interface between Pb(001) and fluorite-type CdF2(110) / ML-r2SCAN+rVV10 with HSE06 band edges / electron injection barrier 0.54 eV
HfSe2 monolayer in contact with TiTe2 / ML-r2SCAN+rVV10 with HSE06 band edges (remark: this method failed a lab check) / electron injection barrier 0.31 eV
Ca15TeSe12O2 [P2_1, #4] / ML-r2SCAN+rVV10 / estimated bandgap energy 2.58 eV
a-HfSiO4/Hf3Mn interface / ML-r2SCAN meta-GGA (remark: a learned potential made the glass) / work of separation W_sep without relaxation 2.88 J m⁻²
NiV2O6 (110) [P4_2/mnm, #136], from the bulk band edges / ML-HSE06 hybrid DFT / IP 8.07 eV
Sc2In3S7 [Cmc2_1, #36] / ML-r2SCAN+rVV10 / bulk elastic modulus 59 GPa
BaGeS [Pca2_1, #29] / ML-r2SCAN+rVV10 / estimated bandgap energy 0.15 eV
Ag2CdZn3La2S8 [P1, #1], point defect Pd_{Zn} / ML-HSE06 hybrid DFT (remark: further charges may be stable) / trap level E_t − E_v (0/1-) 1.17 eV
NH4MgF3 [P-4m2, #115] / ML-r2SCAN meta-GGA / hole mass 5.1 mₑ
Ba5In6Pt5 [Imma], (011) surface / ML-RPBE / E_ads(H) from RPBE -0.33 eV
Y2MgGe2 (210) [P4/mbm, #127] / ML-r2SCAN meta-GGA / surface energy σ 1.33 J m⁻²
amorphous Y0.8Nb0.2O1.7 on Si3Ge / ML-r2SCAN with hybrid band edges (remark: a learned potential made the glass; this method failed a lab check) / conduction band discontinuity (Y0.8Nb0.2O1.7 relative to Si3Ge) 1.47 eV